Estimates, from a fitted model

Columns: ML-estimated band gap [eV]; ML-estimated mean atomic volume [Å³]; ML-estimated bulk modulus B [GPa]; ML-estimated formation enthalpy [eV/atom]
ordered TlTe₀.₅Se₁.₅ 1.1, 29.6, 21.3, -0.21
La₁.₆₄Y₀.₃₆ZrS₅ 1.8, 21.8, 79, -2.2
HoLa₂LuO₆ 5.3, 15.11, 147, -3.8
Ba₀.₉Y₀.₁TiO₃ 3.3, 12.86, 124, -3.5
BiLiSe₃Sr 1.0, 26.2, 37.9, -1.2
Mg0.99Hg0.01Te 3.4, 32.7, 39.6, -1.1
TiCr2O8 1.8, 13.87, 44.0, -2.0
Cd₀.₅Ga₀.₈Sb₀.₅Te₀.₂ 0.63, 26.8, 47.4, -0.20
In₁₅Rh₂S₁₅ 1.2, 23.3, 58, -0.67
Mn₀.₁₄TePb₀.₈₆ 0.44, 32.3, 38.3, -0.37
O₂RbY 5.6, 16.95, 86, -3.0
TiIrSb₀.₉₂P₀.₀₈ 1.8, 18.64, 160, -0.9
As₂Ca₂Zn 1.5, 23.9, 53, -1.0
S₁₁SrTa₂V₂ 0.70, 21.9, 37.1, -1.1
Ge₃LaN₅ (space group P2₁2₁2₁, No. 19) 3.2, 13.30, 144, -0.59
As2Se2O9 (space group P41212) 4.3, 13.49, 45.7, -1.2
AgK₃S₈Sn₃ 2.2, 26.8, 22.7, -0.8
In₄O₁₈V₃Y₃ 3.0, 12.86, 127, -2.7
Mo0.82W0.18Se1.65S0.35 1.7, 19.76, 49.1, -0.79
GaSe₈Zr₄ 0.62, 24.0, 62, -1.4
Al₂H₂₁Li₆Nd₃ 3.4, 9.44, 44.3, -0.44
K2SrGeS4 3.8, 26.2, 26.8, -1.5
BCCd₃Cl₂N 2.7, 19.77, 42.1, -0.54
Y4Se3S4 1.7, 24.1, 65, -2.1
LuIn3Se6 1.4, 26.7, 44.8, -1.0
NiO₀.₉S₀.₁ 2.9, 9.61, 180, -1.2
Cd₁.₆P₂Zn₁.₄ 1.0, 20.5, 68, -0.28
F₆K₂NaTl 5.3, 16.18, 36.6, -2.6
Na₁.₉K₀.₁MgSn 0.44, 28.5, 25.8, -0.30
K₃RbSe₅Tm₂ 2.6, 31.2, 29.0, -1.8
ScInV2O8 3.0, 12.43, 138, -2.6
RbV2AsCl2O3 1.6, 19.38, 31.4, -2.0